Estimates for ideal, clean interfaces

Ti₃AlC₂(0001) (P6₃/mmc) on top of CuAu₃(110) (Pm-3m) was studied in surrogate r2SCAN+rVV10, where its work of interfacial separation equals 4.09 J/m2.

Mg₂Ge(111) (Fm-3m) on top of RbHoS₂(0001) (R-3m) was studied in surrogate r2SCAN+rVV10, where its work of interfacial separation equals 0.23 J/m2.